Estimates, from a fitted model

Columns: ML-estimated T_m [K]; ML-estimated volume modulus [gigapascals]; ML-estimated room-temperature thermal conductivity [W/(cm K)]; ML-estimated formation enthalpy [eV/atom]; ML-estimated Debye temperature [K]
Sn2Se3O10, 951 29.5 0.040 -1.26 257
CaP, 1697 58 0.040 -1.23 409
MnGaSeO6, 1095 69 0.039 -1.51 407
Sm3Bi4Pt3, 1595 102 0.022 -0.95 182
Er2Mg5Cu3Sn2, 1110 64 0.30 -0.35 306
niobium monoselenide, 1978 142 0.21 -0.78 354
Mo4Ir2Te8, 1338 49.0 0.025 -0.32 181
Cr4GaNiS8, 1528 93 0.030 -0.87 384
cesium calcium iodide, 925 13.1 0.0057 -1.87 118
In4Se2.98S0.02, 879 32.3 0.0077 -0.46 195
Sr2Te3O8, 1232 38.0 0.016 -1.95 256
CoAg9SbS7, 1022 56 0.0029 -0.21 167
EuTb4O7, 2483 139 0.031 -3.79 369
Tm2PbTe5, 1390 46.1 0.027 -1.03 178
ferric iodide, 619 12.8 0.011 -0.30 120
CaB10, 2332 186 0.27 -0.30 1119